Output of a DFT surrogate for materials that may not exist (not simulated directly)

Within ML-r2SCAN+rVV10, Fm-3m PbSe(100) on 4H SiC(10-10) (remark: this method failed a lab check) is found to have a work of separation of 1.61 J/m².
Within ML-r2SCAN+rVV10, BaAgVSe4 [P21/m] is found to have a predicted band gap of 0.95 eV.
Y6TiZnNi50(100) [P21/m] was studied in ML-r2SCAN, where its adsorption energy of S by r2SCAN equals -2.93 eV.
La5Ga3 [P63/mcm] was studied in ML-r2SCAN+rVV10, where its formation energy equals -0.46 eV per atom.